Predictions of a model fitted to DFT for known or invented materials (not simulated directly).

ML-r²SCAN run on amorphous SiO2/HfO2 with an oxide layer of 50% Ce and 50% Sm (remark: a learned potential made the glass; this method failed a lab check; the HfO2 is largely crystalline) finished: threshold voltage shift = -0.48 V
ML-r2SCAN+rVV10 run on amorphous Ge14Sb13S73 (remark: a learned potential made the glass) finished: volumetric mass density = 3.0 g/cm³